Approximate values from a learned model for real and hypothetical materials (not first-principles results)

## TaCo3Si7Pt7 (Pmm2)
ML-DFT (r2SCAN) results
stiffness matrix element C33: 349 GPa

## SrAu2Sn2 (P4/nmm, #129)
ML-DFT (r2SCAN) results
stiffness matrix element C33: 100 GPa